Estimates, from a fitted model

Columns: ML-estimated atomic volume [Å³/atom]; ML-estimated enthalpy of formation from the elements [eV per atom]
Nd<sub>2</sub>CdSe<sub>4</sub> (P-3m1, No. 164): 29 -1.72
AgGe3N3O: 14.2 -0.37
NaSF<sub>5</sub>: 14.9 -2.08
Sc<sub>2</sub>Hf<sub>3</sub>P<sub>4</sub>: 17.6 -1.48
CsBTe2C2O4F6: 17.5 -1.83
Sc4NbGaSiS5: 18.4 -1.62
Ru<sub>2</sub>CrO<sub>5</sub>: 10.4 -1.49
Rb2Ni3Br2F6 (P21/c): 17.9 -2.15
KTbP<sub>4</sub>O<sub>12</sub>: 13.5 -2.79
In2Se7Nb2H16C4N2: 14.8 -0.30
K2MgB4H20O4 (I41/a): 10.0 -0.67
TbSeO3Cl: 18.5 -2.29
Li<sub>17</sub>Sn<sub>6</sub>Pt<sub>3</sub>: 16.4 -0.53
LiCeP<sub>2</sub>Se<sub>6</sub>: 25 -0.96
BC<sub>4</sub>S<sub>4</sub>Ag<sub>2</sub>Cl<sub>2</sub>F<sub>4</sub>: 18.3 -0.65
VOCl<sub>7</sub>: 26 -0.87